Surrogate-model predictions (not simulated directly).

Calculations on Nd2MgHfO6 (#14) with ML-r²SCAN (remark: 4f levels left out) yield an estimated bandgap energy of 5.2 eV.